A fitted model's guesses for materials that may not exist (not first-principles results)

crystal	space group	functional	ε∞
Ra2La3LuPt2O10	P4/mbm, no. 127	ML-r2SCAN	5.3
BaMgAsF	P4/nmm, no. 129	ML-r2SCAN	5.5
HoMnO3	R-3m	ML-r²SCAN+U and HSE06	5.1
RbAcCoO4	P21/m	ML-r²SCAN+U and HSE06	3.5
Ba3ZrPbSO10	Cm, no. 8	ML-HSE06, on the structure from r²SCAN	4.0
AcGaO3	P-1	ML-HSE06	3.5
CaGd2Al2O7	I4/mmm, no. 139	ML-r²SCAN and HSE06	3.8
AgScSe2	R-3m, no. 166	ML-r2SCAN	9